Note: every value here is a machine-learned estimate of the named method's result; none was calculated or measured. Some random noise has been added.

Our ML-r2SCAN estimate of the interface segregation energy (lowest-energy interface site minus semiconductor bulk site) for the Nb interstitial at the boundary between Si(110) and a film of Be (remark: an idealized interface) is -2.6 eV.
Here the bulk-to-interface transfer energy (dopant energy at the best interface site minus that in the semiconductor) for interstitial H at the interface between NiSi2 and Ge(110) (remark: an idealized interface) is given by ML-r2SCAN as -1.5 eV.
Note that the ML-r2SCAN segregation energy (negative when the best interface site is more stable than a site inside the semiconductor) for an extra Ru atom between lattice sites at the interface of SiGe(001) with an overlayer of Ni3Ge (remark: an idealized interface) is about -2.0 eV.
Turning to an interstitial Mo atom in the interfacial region of La/Ge(001) (remark: an idealized interface), the ML-r2SCAN interfacial segregation energy amounts to -2.34 eV.
Within the ML-r2SCAN approximation, the segregation energy per dopant atom for the Bi_Si substitutional defect in the interfacial region of Sr/Si(110) (remark: an idealized interface) takes the value -3.0 eV.
System: one Cl atom in an interstitial position sitting between the YB2 film and the Si(111) surface (remark: an idealized interface); functional: ML-r2SCAN; segregation energy (dopant energy at the best interface site minus that inside the semiconductor): -4.41 eV.
ML-r2SCAN | Bi at a site normally held by Si at the W/Si(001) interface (remark: an idealized interface) | dopant segregation energy (positive if the dopant prefers the semiconductor interior to every interface site) | -0.98 eV
